{"compound": "YAl4Zn", "space_group": "Pmmm", "method": "ML-r²SCAN", "resistivity at 300 K [μΩ cm]": 13.8}